Machine-learning estimates, not calculations

## Pnnm Ti2Se(100) on Fm-3m Cu(110)
surrogate r²SCAN+rVV10 results
work of separation: 2.9 J/m²

## orthorhombic HfTe5(010)/hexagonal Zr5Si3(0001) interface
surrogate r²SCAN+rVV10 results
work of separation: 1.9 J/m²

## hexagonal Ti(10-11)/kagome CoSn(0001) interface
surrogate r²SCAN+rVV10 results
work of separation: 4.7 J/m²

## M'-GdTaO4(001)/loellingite FeAs2(010) interface
surrogate r²SCAN+rVV10 results
work of separation: 1 J/m²

## fcc Pb(100)/cubic SrN2O6(100) interface
surrogate r²SCAN+rVV10 results
remark: this method failed a lab check: work of separation
work of separation: 0.3 J/m²

## Pmmn Ag3Sn(100) on Fm-3m Ar(100)
surrogate r²SCAN+rVV10 results
remark: this method failed a lab check: work of separation
work of separation: 0.1 J/m²

## Co(0001)/anti-anatase-structured Mo2N(001) interface
surrogate r²SCAN+rVV10 results
remark: this method has passed no lab check, and failed one on pairs that react
work of separation: 3.7 J/m²

## Pnma Co2Si(100) on Im-3m Fe(110)
surrogate r²SCAN+rVV10 results
work of separation: 4.5 J/m²

## P-3m1 ZrTe2(0001) on P6/mmm YSi2(11-20)
surrogate r²SCAN+rVV10 results
work of separation: 0.7 J/m²

## cubic NbN(100)/tetragonal Ni2B(101) interface
surrogate r²SCAN+rVV10 results
work of separation: 3.2 J/m²

## tetragonal Y2BiO2(103)/orthorhombic Nb2B3(010) interface
surrogate r²SCAN+rVV10 results
work of separation: 2.4 J/m²

## trigonal Co2AlSi2(0001)/hexagonal Nd(0001) interface
surrogate r²SCAN+rVV10 results
work of separation: 3.8 J/m²

## β-W(110)/AlB2-type ThNi2(10-11) interface
surrogate r²SCAN+rVV10 results
work of separation: 4.3 J/m²

## Rh(001)/Ga-terminated 211 MAX-structured Ti2GaC(0001) interface
surrogate r²SCAN+rVV10 results
remark: this method has passed no lab check, and failed one on pairs that react
work of separation: 5 J/m²

## orthorhombic YGe(001)/cubic Laves phase YPt2(110) interface
surrogate r²SCAN+rVV10 results
work of separation: 2.7 J/m²

## cubic HfRu(111)/cubic GaAs(111)A interface
surrogate r²SCAN+rVV10 results
remark: this method failed a lab check: work of separation
work of separation: 3.3 J/m²